Machine-learning estimates, not calculations

When the complex formed by an Y-for-Ga substitution and a Be-for-Ga substitution in GaN is calculated with surrogate DFT-HSE06 (remark: shallow levels aren't counted), the charge-state transition level (−/0) referenced to the VBM is 0.57 eV.
We ran ML-DFT-r2SCAN on diffusion of interstitial Sb in AlN (q = +3) and found that its migration barrier is 1.96 eV.
We ran estimated DFT-HSE06 on the complex formed by a Mn-for-Hf substitution and a Ca-for-Hf substitution in monoclinic HfO₂ and found that its binding energy of the complex ((Ca_Hf-Mn_Hf)²⁺ from Ca_Hf⁰ + Mn_Hf²⁺, energy cost of separating the pair) is 0.5 eV.
When the complex formed by a Sb-for-Si substitution and a Cl-for-C substitution in 4H-SiC is calculated with surrogate DFT-HSE06 (remark: shallow levels aren't counted), the charge-state transition level (−/0) referenced to the VBM is 3.07 eV.
When diffusion of interstitial Be in cubic CaF₂ (Fm3̄m) (fluorite-type, q = +2) is calculated with ML-estimated DFT-r2SCAN, the migration barrier is 0.95 eV.
We ran ML-DFT-HSE06 on the complex formed by a Mg-for-Al substitution and a B-for-Al substitution in α-Al₂O₃ (R3̄c) (remark: shallow levels aren't counted) and found that its charge-state transition level (3−/−) referenced to the VBM is 7.73 eV.
We ran ML-estimated DFT-r2SCAN on diffusion of interstitial Ni in Si (q = +2) and found that its migration barrier is 0.59 eV.
We ran ML-predicted DFT-HSE06 on the complex formed by an In-for-Zr substitution and a Cl-for-O substitution in m-ZrO₂ and found that its binding energy of the complex ((Cl_O-In_Zr)⁰ from Cl_O⁺ + In_Zr⁻, energy cost of separating the pair) is 0.88 eV.
We ran ML-predicted DFT-r2SCAN on diffusion of interstitial Ca in cubic BN (F4̄3m) (zinc-blende, q = +2) and found that its migration barrier is 2.02 eV.
When the complex formed by a Zr-for-Zn substitution and a Cu-for-Zn substitution in ZnTe is calculated with ML-DFT-HSE06 (remark: shallow levels aren't counted), the charge-state transition level (−/+) referenced to the VBM is 1.57 eV.
When Ag on Si's site next to interstitial O in alpha-quartz SiO2 (P3221) is calculated with ML-DFT-HSE06, the binding energy of the complex (n-type limit, E_F = E_c, energy cost of separating the pair) is -2.51 eV.
We ran surrogate DFT-HSE06 on Be on Mo's site next to Ga on Mo's site in 2H-MoS2 (P63/mmc) and found that its binding energy of the complex ((Be_Mo-Ga_Mo)⁰ from Be_Mo⁰ + Ga_Mo⁰, energy cost of separating the pair) is 0.82 eV.
We ran estimated DFT-HSE06 on W on Ga's site next to Y on Ga's site in zinc-blende GaSb (F-43m) (remark: shallow levels aren't counted) and found that its charge-state transition level (0/+) under the CBM is 0.24 eV.
We ran ML-DFT-r2SCAN on diffusion of interstitial Pt in ZnSe (q = +2) and found that its migration barrier is 0.78 eV.
When the complex formed by a Zr-for-Sn substitution and an Y-for-Sn substitution in rutile SnO₂ is calculated with ML-estimated DFT-HSE06, the binding energy of the complex ((Y_Sn-Zr_Sn)⁻ from Y_Sn⁻ + Zr_Sn⁰, energy cost of separating the pair) is 0.19 eV.
We ran ML-DFT-HSE06 on Al on Zr's site next to a vacancy of O in HfZrO4 (Pc) (an ordered alloy) and found that its binding energy of the complex (n-type limit, E_F = E_c, energy cost of separating the pair) is -0.25 eV.
We ran ML-estimated DFT-HSE06 on the complex formed by a Nb-for-Al substitution and a Be-for-Al substitution in AlAs and found that its binding energy of the complex ((Be_Al-Nb_Al)⁻ from Be_Al⁻ + Nb_Al⁰, energy cost of separating the pair) is 0.09 eV.
When As on Ge's site next to interstitial Fe in alpha-quartz GeO2 (P3121) is calculated with ML-DFT-HSE06 (remark: shallow levels aren't counted), the charge-state transition level (0/+) under the CBM is 1.68 eV.
We ran ML-predicted DFT-HSE06 on the complex formed by Cl in an interstitial position and a La-for-Hf substitution in tetragonal HfSiO₄ (I4₁/amd) and found that its binding energy of the complex ((La_Hf-Clᵢ)⁻ from La_Hf⁻ + Clᵢ⁰, energy cost of separating the pair) is 0.54 eV.
When the complex formed by a P-for-O substitution and a Mo-for-La substitution in hexagonal La₂O₃ is calculated with surrogate DFT-HSE06 (remark: shallow levels aren't counted), the charge-state transition level (3−/2−) referenced to the VBM is 4.89 eV.
When the complex formed by Mn in an interstitial position and an Y-for-Ga substitution in GaP is calculated with estimated DFT-HSE06, the binding energy of the complex ((Y_Ga-Mnᵢ)⁻ from Y_Ga⁰ + Mnᵢ⁻, energy cost of separating the pair) is 0.25 eV.
When N on O's site next to interstitial Fe in bixbyite In2O3 (Ia-3) is calculated with ML-DFT-HSE06, the binding energy of the complex ((N_O-Feᵢ)⁶⁺ from N_O⁴⁺ + Feᵢ²⁺, energy cost of separating the pair) is -2.14 eV.
When vacancy-mediated Re diffusion on the Zr sublattice in cubic ZrN (Fm3̄m) (rock-salt) is calculated with ML-DFT-r2SCAN, the migration barrier is 4.09 eV.
When the complex formed by a C-for-N substitution and an As-for-Si substitution in beta-Si₃N₄ (P6₃/m) is calculated with surrogate DFT-HSE06, the binding energy of the complex (neutral pair from neutral constituents, energy cost of separating the pair) is 3.68 eV.